Properties predicted by machine learning:

## CuSb2P2Pd [Pnnm]
ML-r2SCAN results
remark: without LO-TO splitting
highest phonon wavenumber at q = 0 (without LO–TO splitting): 355 cm^-1

## La2C [R-3m]
ML-r2SCAN+rVV10 results
remark: without LO-TO splitting
highest phonon wavenumber at q = 0 (without LO–TO splitting): 343 cm^-1

## GaGe10Te8As5 [Cc]
ML-r2SCAN results
remark: without LO-TO splitting
highest phonon wavenumber at q = 0 (without LO–TO splitting): 267 cm^-1

## MoNSeO7 [No. 1]
ML-r2SCAN results
remark: without LO-TO splitting
highest phonon wavenumber at q = 0 (without LO–TO splitting): 1435 cm^-1

## Pb5Pt2O9 [P321]
ML-r2SCAN results
remark: without LO-TO splitting
highest phonon wavenumber at q = 0 (without LO–TO splitting): 661 cm^-1

## Sc3AsS3 [No. 221]
ML-r2SCAN results
remark: without LO-TO splitting
highest phonon wavenumber at q = 0 (without LO–TO splitting): 301 cm^-1

## K2EuBr4 (potassium europium bromide) [No. 55]
ML-r2SCAN results
remark: without LO-TO splitting
highest phonon wavenumber at q = 0 (without LO–TO splitting): 162 cm^-1

## Ag8Al4As3NbO20 [No. 11]
ML-r2SCAN results
remark: without LO-TO splitting
highest phonon wavenumber at q = 0 (without LO–TO splitting): 846 cm^-1

## Li4CoSiO6 [P1]
ML-r2SCAN+U results
remark: without LO-TO splitting
highest phonon wavenumber at q = 0 (without LO–TO splitting): 866 cm^-1

## HfGe3O8 [No. 206]
ML-HSE06 results
remark: without LO-TO splitting
highest phonon wavenumber at q = 0 (without LO–TO splitting): 870 cm^-1

## YSc3Te6Mo2O24 [No. 2]
ML-r2SCAN results
remark: without LO-TO splitting
highest phonon wavenumber at q = 0 (without LO–TO splitting): 913 cm^-1

## NdZn2Si2 [I4/mmm]
ML-r2SCAN results
remark: without LO-TO splitting
highest phonon wavenumber at q = 0 (without LO–TO splitting): 382 cm^-1

## CuSr2Te2F2 [No. 115]
ML-r2SCAN results
remark: without LO-TO splitting
highest phonon wavenumber at q = 0 (without LO–TO splitting): 281 cm^-1

## La-Mg-Ni compound LaMg2Ni9 [No. 166]
ML-r2SCAN results
remark: without LO-TO splitting
highest phonon wavenumber at q = 0 (without LO–TO splitting): 324 cm^-1

## Re2TcSn6F24 (rhenium technetium tin fluoride) [No. 146]
ML-r2SCAN+U+rVV10 results
remark: without LO-TO splitting
highest phonon wavenumber at q = 0 (without LO–TO splitting): 635 cm^-1

## SrCaHgSn [P4/nmm]
ML-HSE06 results
remark: without LO-TO splitting
highest phonon wavenumber at q = 0 (without LO–TO splitting): 176 cm^-1

## TaVO5 (tantalum vanadium oxide) [No. 62]
ML-r2SCAN+U results
remark: without LO-TO splitting
highest phonon wavenumber at q = 0 (without LO–TO splitting): 1073 cm^-1

## BaCa2O3 (barium calcium oxide) [No. 12]
ML-r2SCAN results
remark: without LO-TO splitting
highest phonon wavenumber at q = 0 (without LO–TO splitting): 467 cm^-1

## YTaO4 (yttrium tantalum oxide) [No. 15]
ML-r2SCAN results
remark: without LO-TO splitting
highest phonon wavenumber at q = 0 (without LO–TO splitting): 810 cm^-1

## Ba2MnRhO6 (barium manganese rhodium oxide) [No. 11]
ML-r2SCAN+U results
remark: without LO-TO splitting
highest phonon wavenumber at q = 0 (without LO–TO splitting): 695 cm^-1

## Cs4Cu2Cd5S8 [C2]
ML-r2SCAN results
remark: without LO-TO splitting
highest phonon wavenumber at q = 0 (without LO–TO splitting): 344 cm^-1

## Ba6TaPo2IrO8 [No. 15]
ML-r2SCAN results
remark: without LO-TO splitting
highest phonon wavenumber at q = 0 (without LO–TO splitting): 758 cm^-1

## Ag2MnP2Se6 [C2/c]
ML-r2SCAN+rVV10 results
remark: without LO-TO splitting
highest phonon wavenumber at q = 0 (without LO–TO splitting): 464 cm^-1

## Mn3B7O13Cl [No. 219]
ML-r2SCAN+U results
remark: without LO-TO splitting
highest phonon wavenumber at q = 0 (without LO–TO splitting): 1234 cm^-1

## TlSn4As3O12 [No. 161]
ML-r2SCAN results
remark: without LO-TO splitting
highest phonon wavenumber at q = 0 (without LO–TO splitting): 832 cm^-1

## ordered Hf0.125Zr0.875O2 [No. 1]
ML-r2SCAN results
remark: without LO-TO splitting
highest phonon wavenumber at q = 0 (without LO–TO splitting): 748 cm^-1

## Ni2GaSn4 [R-3m]
ML-r2SCAN results
remark: without LO-TO splitting
highest phonon wavenumber at q = 0 (without LO–TO splitting): 217 cm^-1

## FeP (iron phosphide) [No. 87]
ML-r2SCAN results
remark: without LO-TO splitting
highest phonon wavenumber at q = 0 (without LO–TO splitting): 476 cm^-1

## ZrNI [No. 59]
ML-r2SCAN+rVV10 results
remark: without LO-TO splitting
highest phonon wavenumber at q = 0 (without LO–TO splitting): 617 cm^-1

## La-Pd-Ni compound LaPd2Ni [No. 62]
ML-r2SCAN results
remark: without LO-TO splitting
highest phonon wavenumber at q = 0 (without LO–TO splitting): 219 cm^-1

## GeIn4Cl6 [No. 128]
ML-r2SCAN+rVV10 results
remark: without LO-TO splitting
highest phonon wavenumber at q = 0 (without LO–TO splitting): 243 cm^-1

## AgPtRhO4 [Imma]
ML-r2SCAN results
remark: without LO-TO splitting
highest phonon wavenumber at q = 0 (without LO–TO splitting): 622 cm^-1